Calculated results with some random noise added

According to approximate HSE06 hybrid DFT, a defect pair of carbon-site chlorine and silicon-site vanadium in 4H-SiC (remark: Cl_C–vanadium_Si(+4) may not be converged; at or just beyond a band edge in HSE06) has a transition level (4+/3+) below Ec of 3.24 eV.
At the approximate HSE06 hybrid DFT level, O on N's site next to interstitial H in Si2N2O [Cmc21] (remark: O_N–H_i(+2) is lower with its parts further apart) shows a transition level (2+/0) below Ec of 4.77 eV.
At the approximate HSE06 hybrid DFT level, silicon-site aluminum (Al(Si)) in zircon-type ZrSiO₄ shows a donor ionization energy (+/0) of 6.54 eV.
At the approximate HSE06 hybrid DFT level, the lanthanum–hydrogen complex (La(Hf)–Hᵢ) in orthorhombic HfO₂ [Pca2₁] shows a donor ionization energy (+/0) of 5.41 eV.
At the approximate HSE06 hybrid DFT level, an arsenic monovacancy (V(As)) in cubic BAs [F-43m] (remark: v_As(+1) can rearrange into a lower defect; v_As(0) can rearrange into a lower defect) shows a donor ionization energy (+/0) of 0.37 eV.
At the approximate HSE06 hybrid DFT level, P on Si's site next to P on Si's site in β-Si3N4 [P63/m] (remark: some electrons of P_Si–P_Si(-4) may be the host's own; P_Si–P_Si(-4) may not be converged) shows a transition level (2-/4-) below Ec of 0.25 eV.
At the approximate HSE06 hybrid DFT level, the vacancy–hydrogen complex (V(Sb)–Hᵢ) in zinc-blende GaSb (remark: v_Sb–H_i(-1) can rearrange into a lower defect; v_Sb–H_i(-3) can rearrange into a lower defect; v_Sb–H_i can rearrange into a lower defect; at or just beyond a band edge in HSE06) shows a transition level (-/3-) below Ec of 0.23 eV.